- K4SnSb2F14 (P-1): ML-r²SCAN compression modulus 24.0 GPa
- single-layer WSe2 on a Sb(0001) electrode: ML-r²SCAN+rVV10 with HSE06 band edges (remark: this method failed a lab check) n-type Schottky barrier 0.60 eV
- AlBO3 (Cmcm): ML-r²SCAN α_V/3 at room temperature 4.7 ppm/K
- Hf4Zr3N (Cmc21), (111) facet: ML-r²SCAN E_surf 2.02 J m-2